A machine-learned model estimated all of the following values to approximate the stated functional; they are not calculations or measurements. Some random noise has been added.

For the relaxed separation work of the Ni(111)/rutile-structured RuO2(110) interface with magnesium at a coverage of 0.20 ML (remark: not checked against measurements), estimated r2SCAN meta-GGA yields 1.30 J/m².
The estimated r2SCAN meta-GGA prediction for the solute segregation energy (energy with the dopant at its preferred interface site less that with it in the semiconductor) of interstitial sodium where TiNi2Ga (relaxed from COD 1522461) meets Ge(110) (remark: an idealized interface) is about -0.53 eV.
We report the estimated r2SCAN meta-GGA work of separation after relaxation for the Ir(001)/TiO2-terminated cubic perovskite-structured BaTiO3(001) interface with phosphorus at 0.44 monolayer coverage (remark: not checked against measurements) as about 0.4 J/m².
System: W(110) on Co2Si-structured Ni2Si(210) with an amount of silicon equivalent to 1/2 ML between them (remark: this method has passed no lab check, and failed one on pairs that react); functional: estimated r2SCAN+rVV10; relaxed film-substrate work of separation: about 3.4 J/m².
For a single nickel interstitial attached to a vacancy whose nearest neighbours include four Al in Si (remark: all defects neutral), the stepwise interstitial binding energy expected from estimated HSE06 hybrid DFT is 2.2 eV.
